Rough figures, taken from calculations and perturbed at random

According to approximate HSE06 hybrid DFT, a nitrogen–silicon defect pair (N_O–Si_Ge) in rutile GeO2 (remark: N_O–Si_Ge(+5) may not be converged; N_O–Si_Ge(+4) has rearranged away from the named sites) has a charge-state transition level (5+/4+) referenced to the VBM of 0.37 eV.